Predictions of a model fitted to DFT for materials that may not exist (not calculations).

ML-r2SCAN+rVV10 gives tetragonal TaNi2(001) deposited on cubic KMgF3(110) (remark: this method failed a lab check) an ideal work of separation (W_sep) of 0.78 J m⁻². ML-r2SCAN+rVV10 predicts that I4mm Pb2ZrTiO6(110) [perovskite (100)] on P-3m1 MgAl2C2(0001) (remark: this method failed a lab check) has an ideal work of separation (W_sep) of 1.97 J m⁻². ML-r2SCAN+rVV10 predicts that R-3m Sb(0001) on P42/mnm MgSb2O6(001), fit 2 (remark: this method failed a lab check) has an ideal work of separation (W_sep) of 1.15 J m⁻². ML-r2SCAN+rVV10 gives cubic YNi2(100) deposited on orthorhombic BaTiO3(100) (remark: this method failed a lab check) an ideal work of separation (W_sep) of 2.84 J m⁻². ML-r2SCAN+rVV10 predicts that rhombohedral RbLaO2(0001) deposited on cubic Cu2O(110), lattice match 2 (remark: this method failed a lab check) has an ideal work of separation (W_sep) of 0.59 J m⁻². ML-r2SCAN+rVV10 predicts that orthorhombic Nb3B4(011) deposited on rhombohedral Ni3S2(10-11), lattice match 2 (remark: this method failed a lab check) has an ideal work of separation (W_sep) of 3.29 J m⁻². ML-r2SCAN+rVV10 predicts that P31c Si3N4(10-10) on I4/mcm Zr2Si(001) (remark: this method failed a lab check) has an ideal work of separation (W_sep) of 3.89 J m⁻². ML-r2SCAN+rVV10 gives orthorhombic Pd2B(101) deposited on cubic TiN(100) (remark: this method failed a lab check) an ideal work of separation (W_sep) of 1.89 J m⁻².